Estimates, from a fitted model

Table. ML-estimated thermal conductivity [W/m·K].
LiCdBi: 2.51
Cs2Mn3Sn5O14: 3.44
TbCuSCl$_{2}$: 0.97
EuCuN: 4.12
Nb$_{3}$CoSe$_{6}$: 2.35
Mg$_{3}$In$_{8}$Sn$_{3}$As$_{6}$P$_{8}$: 4.13
Pna21 RbLuSiO4: 1.97
Cu(TeI3)2: 0.64